# Estimates from a network trained on simulations for materials that may not exist (not simulated directly)

* crystalline Ti3ScN4–a-HfSiO4 interface: ML-DFT (r2SCAN) (remark: a learned potential made the glass) unrelaxed work of separation 1.1 J/m²
* AlIr–a-HfO2 interface: ML-DFT (r2SCAN) (remark: a learned potential made the glass) unrelaxed work of separation 2.7 J/m²
* crystalline Pt3W on amorphous Al2O3 with 2 O/nm² between them: ML-DFT (r2SCAN) (remark: a learned potential made the glass) unrelaxed work of separation 2.1 J/m²
* BaTi on amorphous HfO2 with 7 O/nm² between them: ML-DFT (r2SCAN) (remark: a learned potential made the glass) unrelaxed work of separation 2.9 J/m²
* crystalline Ru3WC4–a-Al2O3 interface: ML-DFT (r2SCAN) (remark: a learned potential made the glass) unrelaxed work of separation 1.0 J/m²
* Ir3Ru–a-Al2O3 interface, interfacial oxygen 7 nm⁻²: ML-DFT (r2SCAN) (remark: a learned potential made the glass) unrelaxed work of separation 1.5 J/m²
* BiTi–a-ZrO2 interface: ML-DFT (r2SCAN) (remark: a learned potential made the glass) unrelaxed work of separation 1.4 J/m²
* BaY–a-HfO2 interface: ML-DFT (r2SCAN) (remark: a learned potential made the glass) unrelaxed work of separation 2.7 J/m²
* Ag3Ba–a-SiO2 interface: ML-DFT (r2SCAN) (remark: a learned potential made the glass) unrelaxed work of separation 1.5 J/m²
* largely disordered Pb3Ir–a-SiO2 interface: ML-DFT (r2SCAN) (remark: a learned potential made the glass) unrelaxed work of separation 0.1 J/m²
* Zr3Pt–a-ZrO2 interface: ML-DFT (r2SCAN) (remark: a learned potential made the glass) unrelaxed work of separation 4.0 J/m²
* Cr3Rh–a-HfO2 interface: ML-DFT (r2SCAN) (remark: a learned potential made the glass) unrelaxed work of separation 2.8 J/m²
* crystalline RePt–a-ZrO2 interface: ML-DFT (r2SCAN) (remark: a learned potential made the glass) unrelaxed work of separation 2.3 J/m²
* crystalline NbW–a-ZrO2 interface: ML-DFT (r2SCAN) (remark: a learned potential made the glass) unrelaxed work of separation 3.3 J/m²
* W on amorphous ZrO2: ML-DFT (r2SCAN) (remark: a learned potential made the glass) unrelaxed work of separation 3.2 J/m²
* crystalline Pd3Zr–a-ZrO2 interface: ML-DFT (r2SCAN) (remark: a learned potential made the glass) unrelaxed work of separation 3.1 J/m²